Estimates, from a fitted model

For each compound: ML-estimated modulus of compression [gigapascals]; ML-estimated characteristic Debye temperature [K]; ML-estimated thermal expansion coefficient [10⁻⁶/K]; ML-estimated enthalpy of formation ΔH_f [eV/atom]; ML-estimated Knoop hardness [GPa]
Sn2TeS | 35 180 16.1 -0.39 0.75
Zn2XeF6 | 44 260 19.7 -2.0 2.8
Lu3Te4 | 45 180 11.9 -1.5 2.4
H2GaN | 31 420 16.4 -0.33 3.6
NiRe2Ca4O12 | 140 450 12.0 -2.5 7.9
Ag13Ca | 90 220 19.3 -0.07 1.8
V2CuLi2O7 | 71 460 13.0 -2.2 5.8
Hg4Cd6PSe12 | 43 160 8.2 -0.44 1.2
Au6Y | 130 180 14.5 -0.37 2.4
CoN2 (cobalt dinitride) | 230 710 8.2 0.24 17
Ga9Fe2Sr | 80 320 15.6 -0.27 4.7
CuCa2Si3 | 69 440 13.4 -0.49 5.8
Se2GeAu | 31 150 14.3 -0.22 1.5
Pt3CeC | 160 220 9.4 -0.71 5.3
EuTb2O4 | 120 360 9.5 -3.7 7.9
CaAgF3 [Pm-3m] | 69 320 19.3 -2.9 1.6
Sr6Si2GeMoO14 | 90 420 10.8 -3.1 6.5
Fe3Ga2Si3O12 [Ia-3d] | 170 630 5.7 -2.4 13
Na5Zn8 [I-43m] | 32 260 38.2 -0.04 2.2
InLiSc4O8 | 150 560 9.3 -3.4 9
RhNbTi | 200 360 8.2 -0.52 6.5
AgZrHfN [Cmcm] | 160 330 8.6 -1.1 5.8
CCl2O2 | 7.8 170 38.5 -0.30 0.74
ZnVO4 [P2_1/c] | 74 410 8.6 -2.1 5.6
SSb [I4_1/amd] | 30 200 20.1 -0.26 1.0
Mg13Li | 34 400 26.1 -0.02 0.75
CaP12Ru4 | 170 580 7.6 -0.63 11
NiH2 | 140 590 15.5 0.01 4.7
Sc8S | 65 370 11.8 -0.55 2.1
Al4Na14S3O19 | 54 470 21.5 -2.3 3.2
BAl0.03N0.97 | 230 1400 2.5 -1.3 39
Se6Br2O11 | 24 210 27.1 -0.77 1.8